Values estimated by a neural network (not first-principles results)

Hf3O16Sn2Te2 (No. 41) | ML-r2SCAN+rVV10 | formation energy from the elements: -2.3 eV per atom